Q: What does ML-r2SCAN+rVV10 give for the (110) surface of Ca(OH)2·H2O in Pmc21?
A: The VBM depth below vacuum is 5.62 eV.